# Neural-network predictions for known or invented materials

Crystal & Space group & Case & Method & Remark & Result \\
\hline
LaZr2C4 & Fd-3m & - & ML-DFT (r2SCAN) & - & rigidity modulus 80 GPa \\
Cu4Te3Se & P2/c & (001) surface & ML-r²SCAN+D4 & - & WF 5.17 eV \\
Bi8 O24 Sc7 Sr1 & P$\bar{1}$ & (021) surface plane & ML-DFT (r2SCAN) & - & surface formation energy 0.81 J/m^2 \\
Ag1 Ge1 O3 & P6$_{3}$/mmc & single Ag ↔ Ge site swap, charge: 0 & ML-DFT (r2SCAN) & - & total energy change on exchanging the positions of two nearby atoms 2.44 eV \\
F7 K2 Pu1 & C2/c & - & ML-hybrid DFT (HSE06) & - & ε$_{∞}$ 2.39 \\
Cu1 P1 Se3 Tl1 & P2$_{1}$/c & - & ML-r²SCAN+rVV10 & - & formation enthalpy -0.29 eV per atom \\
La23 Mg4 Ni7 & P6$_{3}$mc & (21$\bar{3}$0) surface plane & ML-DFT (r2SCAN) & - & surface formation energy 0.86 J/m^2 \\
AgInZrSe3 & Cmcm & O on Se's site & ML-DD-RSH-CAM & further charges may be stable & (0/−) thermodynamic transition level above the valence band edge 0.88 eV \\
K2TiO3 & Cmcm & Ba on K's site, in the growth that favours it most & ML-r²SCAN with HSE06 band edges & further charges may be stable & E$_{form}$ (E$_{F}$ at midgap) -1.03 eV \\
O5 Sb2 Sn2 & P$\bar{3}$m1 & - & ML-r²SCAN+rVV10 & without LO-TO splitting & highest-frequency Γ mode without LO–TO splitting 666 cm^-1 \\
junction between Mg$_{0.3125}$Cd$_{0.125}$Zn$_{0.5625}$O and In$_{0.1875}$Al$_{0.5}$Ga$_{0.3125}$N, pseudomorphic on ZnO(0001) & - & - & ML-HSE06 + spin-orbit coupling & this method failed a lab check & ΔE$_{v}$ (Mg$_{0.3125}$Cd$_{0.125}$Zn$_{0.5625}$O relative to In$_{0.1875}$Al$_{0.5}$Ga$_{0.3125}$N) -0.04 eV \\
Se4 Sr1 Y2 & Cmcm & (130) surface plane, from the bulk band edges & ML-r²SCAN+rVV10 & - & ionization energy 4.98 eV \\
terbium–indium arsenide (110) interface & - & - & ML-DFT (r2SCAN) & - & interfacial energy -3.53 J/m^2 \\
B4 Co4 Y1 & P4$_{2}$/nmc & neutral missing Co atom, in the cobalt-rich limit & ML-DFT (r2SCAN) & - & ΔE$_{f}$ 1.91 eV \\
interface between Be$_{3}$Ti and amorphous hafnium oxide, with 4.5 O/nm² at the interface & - & - & ML-DFT (r2SCAN) & a learned potential made the glass & work of separation with slabs frozen at the interface geometry 3.53 J/m^2 \\
Y(SeO3)F & P21/c & - & ML-DFT (r2SCAN) & - & compression modulus 77 GPa \\
C$_{8}$H$_{7}$BrO$_{2}$ & P2$_{1}$ & - & ML-r²SCAN+rVV10 & - & hole eff. mass 6.5 m_e \\
O10 Sm2 Th2 U1 & R$\bar{3}$m & (21$\bar{3}$1) surface plane, from the bulk band edges & ML-DFT (r2SCAN) & 4f levels left out & ionization energy 6.25 eV \\
calcium iodide (0001)/Ta$_{2}$Se$_{3}$(10$\bar{1}$) & - & - & ML-r²SCAN+rVV10 & this method failed a lab check & work of separation per unit area 0.22 J/m^2 \\
Cs1 N2 Nb1 & Fd$\bar{3}$m & - & ML-r²SCAN, quasi-harmonic to first order & - & r²SCAN orientation-averaged coefficient of linear thermal expansion at room temperature 2.2 ×10⁻⁶ K⁻¹ \\
Hf3 Li4 Mg24 O40 Zn8 & P1 & (121) surface plane & ML-DFT (r2SCAN) & - & ionization energy 4.98 eV \\
Ag2 Se6 Tc1 & C2/m & - & ML-r²SCAN+rVV10 & without LO-TO splitting & highest-frequency Γ mode without LO–TO splitting 259 cm^-1 \\
As1 Ge1 O6 Sc1 & P2$_{1}$/c & - & ML-r²SCAN+rVV10 & - & formation enthalpy -2.27 eV per atom \\
P1 Ru1 Zr1 & Pnma & - & ML-DFT (PBEsol) & - & bulk resistivity at room temperature 106 micro-ohm cm \\
Be3 Bi2 N4 & P$\bar{3}$m1 & - & ML-r²SCAN+rVV10 & - & formation enthalpy -0.43 eV per atom \\
germanium(100) deposited on cadmium metaarsenate (10$\bar{1}$1) & - & - & ML-r²SCAN+rVV10 with HSE06 band edges & - & ΔE$_{v}$ (Ge relative to CdAs$_{2}$O$_{6}$) 3.87 eV \\
ZrAl2N3 & Immm & - & ML-DFT (r2SCAN) & - & bulk resistivity at room temperature 27.4 micro-ohm cm \\
Lu4 O17 Se2 Sn2 Sr1 & C2/m & - & ML-GW (G0W0@r²SCAN) & - & predicted bandgap energy 4.35 eV \\
amorphous Ga66Y20Si14 oxide & - & - & an ML model of a learned potential & - & ρ$_{mass}$ 4.19 g/cc \\
As12 Bi1 Mn2 Th9 Y8 & I4/mcm & (100) surface plane & ML-DFT (r2SCAN) & - & WF 3.31 eV \\
H1 Li2 O9 P3 & P1 & - & ML-DFT (r2SCAN) & - & isotopically pure average lattice thermal conductivity at room temperature (r2SCAN, BTE) 2.43 W/(m·K) \\
amorphous Se65Sn23Mg7Ga5 oxide & - & - & ML-r²SCAN+rVV10 & a learned potential made the glass & mass density ρ$_{m}$ 4.54 g/cc \\